Approximate values from a learned model for known or invented materials (not simulated directly)

crystal; symmetry; functional; predicted bandgap [eV]
HfGe4O10; Pmmn; ML-DFT-HSE06; 4.33
Ca3Mg4Ge4; Immm; ML-DFT-HSE06; 0.00
Sr3Ca3Th4Ge8; Cmc2_1; ML-DFT-HSE06; 0.00
CdMnGa4S8; P-4; ML-DFT-HSE06; 3.44